Estimates for ideal, clean interfaces

When LaSe(100) [Fm$\bar{3}$m] grown on Ag(100) [Fm$\bar{3}$m] is calculated with ML-r²SCAN+rVV10, the ideal work of separation is 1.23 J m⁻². We ran ML-r²SCAN+rVV10 on Pm-3m VIr3(110) on Pbca ZnSb(100) (remark: this method failed a lab check: work of separation) and found that its ideal work of separation is 3.01 J m⁻². When Mo$_{3}$Si(110) [Pm$\bar{3}$n] grown on PtCoO$_{2}$(01$\bar{1}$2) [R$\bar{3}$m] is calculated with ML-r²SCAN+rVV10, the ideal work of separation is 3.24 J m⁻². When YZn(111) [Pm$\bar{3}$m] grown on MgPd(111) [Pm$\bar{3}$m] is calculated with ML-r²SCAN+rVV10, the ideal work of separation is 3.21 J m⁻². We ran ML-r²SCAN+rVV10 on Pd$_{3}$P$_{2}$S$_{8}$(0001) [P$\bar{3}$m1] grown on InN(10$\bar{1}$0) [P6$_{3}$mc] and found that its ideal work of separation is 0.39 J m⁻². When TaSi$_{2}$(0001) [P6$_{4}$22] grown on CuAl(001) [C2/m] is calculated with ML-r²SCAN+rVV10, the ideal work of separation is 3.25 J m⁻². When KBr(100) [Fm$\bar{3}$m] grown on RuSi(110) [P2$_{1}$3] is calculated with ML-r²SCAN+rVV10, the ideal work of separation is 0.36 J m⁻². We ran ML-r²SCAN+rVV10 on the TiN(001)/VC(110) (rock salt structure) interface (remark: this method has passed no lab check, and failed one on pairs that react) and found that its ideal work of separation is 2.68 J m⁻².